# Surrogate-model predictions for possibly hypothetical materials

MoP (10-10) grown on LaNbO4 (110) by ML-r2SCAN+rVV10 (remark: this method failed a lab check) -> work of separation 0.6 J/m²
GeO2 (100) (rutile structure)/Pb (111) interface by ML-r2SCAN+rVV10 with HSE06 band edges -> electron barrier -0.3 eV
NdGa4Mg(110) slab (space group F-43m, no. 216) by ML-DFT-r2SCAN -> adsorption energy of CO by r2SCAN -0.9 eV
GaCu11Ir (space group I-43m, no. 217) by ML-DFT-r2SCAN -> bulk modulus 171 GPa
SrF2 (110)/MnSe (100) heterojunction by ML-r2SCAN+rVV10 with HSE06 band edges -> valence offset (film less substrate) -6.0 eV
Al2ZnB (space group Cmcm, no. 63) by ML-DFT-HSE06 -> estimated band gap 0.0 eV
TaSb2 (20-1) grown on LaH2 (111) by ML-r2SCAN+rVV10 (remark: this method failed a lab check) -> work of separation 1.6 J/m²
Rh(001) on Li2O(110) (antifluorite structure) by ML-r2SCAN+rVV10 with HSE06 band edges -> electron barrier 3.7 eV
melt-quenched amorphous Ge64S25Ta11 by ML-r2SCAN+rVV10 (remark: a learned potential made the glass) -> density 5.4 g/cm³
GeO2N(100) slab (space group Pm, no. 6), from the bulk band edges by ML-DFT-r2SCAN -> ionization energy 8.1 eV
ordered Al0.75Ga0.25N (space group Cm, no. 8), N-on-Ga antisite (NGa) by ML-DD-RSH-CAM (remark: further charges may be stable) -> transition level above valence band (+1/0) 2.7 eV
KRh6TlAs3 (space group P-6m2) by ML-DFT-r2SCAN -> energy of formation -0.4 eV/atom
Co3Zn on a-HfSiO4 by ML-DFT-r2SCAN (remark: a learned potential made the glass; this method failed a lab check) -> effective work function 4.2 eV
KScS3 (space group P41212, no. 92) by ML-r2SCAN+rVV10 -> hole mass 1.3 m_e
SrNi4Sc2 (space group I4/mcm, no. 140), neutral Sc vacancy (VSc), in the scandium-rich limit by ML-DFT-r2SCAN -> defect formation energy 2.8 eV
V2I2Cl2O (space group P-1, no. 2) by ML-HSE06, on the structure from r2SCAN+U -> electronic permittivity 4.8